A fitted model's guesses.

We ran ML-HSE06 on a (010) slab of Sr2Nb2O7 (strontium pyroniobate) [Ima2, no. 46] (from the bulk band edges) and found that its E_vac − E_VBM is 7.41 eV.
We ran ML-HSE06 on a (111) slab of TiO2 (titanium(IV) oxide) [Fm-3m, no. 225] (from the bulk band edges) and found that its E_vac − E_VBM is 7.93 eV.
We ran ML-r²SCAN on a (10-17) slab of Ac2ScAlO6 [R-3, no. 148] (from the bulk band edges) and found that its E_vac − E_VBM is 6.03 eV.
When a (110) slab of NaTiBO4 [I-4, no. 82] (from the bulk band edges) is calculated with ML-HSE06, the E_vac − E_VBM is 8.83 eV.
We ran ML-HSE06 on a (101) slab of Nb4Co5Bi5 [I-4, no. 82] (from the bulk band edges) and found that its E_vac − E_VBM is 4.63 eV.
When a (100) slab of Ho3YO6 [Cmc21, no. 36] (from the bulk band edges) is calculated with ML-r²SCAN (remark: 4f levels left out), the E_vac − E_VBM is 4.41 eV.
We ran ML-HSE06 on a (010) slab of Mg3SnF8 [Cm, no. 8] (from the bulk band edges) and found that its E_vac − E_VBM is 7.32 eV.
When the (001) surface of OsP4 [C2/c] (from the bulk band edges) is calculated with ML-HSE06, the E_vac − E_VBM is 5.46 eV.